Surrogate-model predictions for possibly hypothetical materials (not simulated directly).

Calculations on Y13Mg2Sc7Ge21Rh7 [I4mm] with ML-DFT-r2SCAN yield an estimated electronic band gap of 0.00 eV.

With ML-DFT-r2SCAN, we obtain for amorphous lanthanum silicon oxynitride (La0.56Si0.44O1.405N0.21) (remark: a learned potential made the glass) a DC dielectric constant of 16.9.